Machine-learning estimates, not calculations

β-Ga2O3, Ca on Ga's site next to Si on Ga's site / estimated HSE06 / Fermi-level-dependent binding energy at the host's own trapped hole's level: 0.12 eV
4H-SiC, substitutional Ge on the Si site adjacent to Sn on the C sublattice / estimated HSE06 / reaction energy gain for Ge_Si(0) + Sn_C(+2) → Ge_Si–Sn_C(+2): -0.06 eV